Learned estimates of DFT results for known or invented materials (not first-principles results)

Calculations on In3Ge4Ru3 in R3m with ML-r²SCAN yield a V/N of 18.5 Å3/atom.